Ag₄Lu₃GdC₄ (space group Pm) by ML-r²SCAN -> highest plasma frequency 3.4 eV
CoCaSi₂O₆ pyroxene by ML-r²SCAN+U -> elastic constant (C11) 196 GPa
Y2ZnInGa (space group P21/m) by ML-r²SCAN -> absorption of a small sphere in water (700 to 1350 nm) 6.1 μm²/μm³
thallium aluminum molybdate (TlAlMo₂O₈) (space group Pnma) by ML-r²SCAN+U and HSE06 -> strongest infrared line's intensity 2114 km/mol
Fe₂₄Ga₃AlGe₄ (space group Amm2) by ML-r²SCAN -> elastic constant (C12) 117 GPa
Mg₂LaAc₃O₈ (space group P4̄) by ML-r²SCAN -> electron mass (along c) 0.8 m_e
SnSrGeO₄ (space group P2₁2₁2₁) by ML-r²SCAN -> largest longitudinal e 0.2 C/m²
GePuF₆ (space group C2/m), absolute temperature 300 K by ML-r²SCAN+U -> median speed (heat carriers) 1.9 km/s